# Values estimated by a neural network

With ML-r²SCAN, we obtain for the YIn–ZnSe (110) interface an interfacial energy σ of -1.54 J m⁻².
With ML-r2SCAN+rVV10, we obtain for a-Si–Hf–Al–O–N (21.5 at.% Si, 8.6 at.% Hf, 5.7 at.% Al, 55.2 at.% O and 9 at.% N) (remark: a learned potential made the glass) a formation energy per atom of -2.85 eV atom⁻¹.
With ML-r²SCAN, we obtain for a (1 1 0)-oriented surface of Nb5Ge3B in #140 a vacuum work function of 4.55 eV.
With ML-r²SCAN, we obtain for amorphous WFeTiB alloy (atomic ratio W:Fe:Ti:B = 75:6:4:15) (remark: a learned potential made the glass) a formation energy per atom of 0.23 eV atom⁻¹.
Calculations on CeHo2Nb3Ir3 in #189 with ML-r²SCAN yield a shear modulus μ of 49 GPa.
With ML-r²SCAN, we obtain for Mg21Ti4Al10W2C10 in #139 a bulk modulus K of 88 GPa.
With ML-r2SCAN+rVV10, we obtain for In7Mg3Os2Nb2O12F9 in #129 an estimated energy band gap of 0.34 eV.
With ML-HSE06+SOC, we obtain for Ga0.5Al0.5As/Ga0.75Al0.25As on GaP(001) (remark: this method failed a lab check) a barrier height for holes going from the first layer to the second layer of -0.14 eV.
Calculations on substitutional Ni on the Mg site in MgP2SiN4 in #121 with ML-r2SCAN with HSE06 band edges (remark: further charges may be stable) yield an acceptor level (0/1-) above Ev of 2.48 eV.
Calculations on a film of Ta (110) on NbFeSb (110) with ML-r2SCAN+rVV10 with HSE06 band edges (remark: this method failed a lab check) yield a φBn of 0.45 eV.
Calculations on Y2Ni4ZnP3 in #115 with ML-r2SCAN+rVV10 yield a bulk modulus K of 157 GPa.
With ML-r²SCAN, we obtain for the (221) surface of Ca18MgGa15Pd2Au in Fm-3m a vacuum work function of 2.95 eV.
With ML-HSE, we obtain for Sr6Mn2Fe2O13 in #7 an estimated energy band gap of 2.23 eV.
With ML-r2SCAN+U, we obtain for PbMnCl6 in C2/c a shear modulus μ of 8.3 GPa.
With ML-r²SCAN, we obtain for C6H4N8O3 in C2/c a valence-band hole effective mass of 8.2 m0.
Calculations on Sr2IrTa in #123 with ML-r2SCAN+rVV10 yield a bulk modulus K of 36.5 GPa.
Calculations on amorphous NiWAlP alloy (atomic ratio Ni:W:Al:P = 81:12:4:3) with ML-r²SCAN (remark: a learned potential made the glass) yield a mass density ρm of 10.51 g/cm3.
Calculations on KLi3(NH2)4 in #82 with ML-r²SCAN yield a valence-band hole effective mass of 6.3 m0.
Calculations on Sr2BeB3 in #44 with ML-r²SCAN yield a plasma energy ħω_p (r2SCAN) of 3.72 eV.
Calculations on amorphous Si50Mg34B16 oxide with ML-r2SCAN+rVV10 (remark: a learned potential made the glass) yield a mass density ρm of 2.51 g/cm3.
With ML-HSE, we obtain for OsSbS in #156 a high-frequency relative permittivity of 14.7.
Calculations on GaP0.75As0.25/Ga0.625Al0.375P on GaAs(110) with ML-HSE06+SOC (remark: this method failed a lab check) yield a barrier height for holes going from the first layer to the second layer of 0.32 eV.
Calculations on Ba2W7Ge in #115 with ML-r²SCAN yield a bulk modulus K of 82 GPa.
With ML-r²SCAN, we obtain for a (1 0 0)-oriented surface of barite-type RbClO4 an E_vac − E_VBM of 7.17 eV.
Calculations on Al3W2Ge in #191 with ML-r²SCAN yield a bulk modulus K of 165 GPa.
Calculations on SrMgO2 in #62 (for T = 300 K) with ML-r²SCAN yield an isotopically pure lattice thermal conductivity of 7.1 W m⁻¹ K⁻¹.
Calculations on a (1 0 0)-oriented surface of LuSe2 in #62 (from the bulk band edges) with ML-HSE yield an E_vac − E_VBM of 5.98 eV.
With ML-r2SCAN+U, we obtain for Sm3Fe4PO13 in #195 (for T = 300 K) an isotopically pure lattice thermal conductivity of 1.40 W m⁻¹ K⁻¹.
With ML-PBE0, we obtain for Ra3Sc4TaGeO13 in #14 (remark: without LO-TO splitting) a highest Γ-point phonon frequency of 816 cm-1.
With ML-r2SCAN+rVV10, we obtain for a-W–In–Si–O (17.5 at.% W, 10.2 at.% In, 1.5 at.% Si and 70.8 at.% O) (remark: a learned potential made the glass) a mass density ρm of 5.94 g/cm3.
Calculations on P on N's site in SrSi6N8 in Imm2 (in the growth that favours it most) with ML-r2SCAN with HSE06 band edges (remark: further charges may be stable) yield a defect formation energy with EF halfway between the VBM and CBM of 1.72 eV.
Calculations on a-Ti–Al–Hf–O (12.8 at.% Ti, 12.8 at.% Al, 9.9 at.% Hf and 64.5 at.% O) with ML-r2SCAN+rVV10 (remark: a learned potential made the glass) yield a modulus of elasticity of 143 GPa.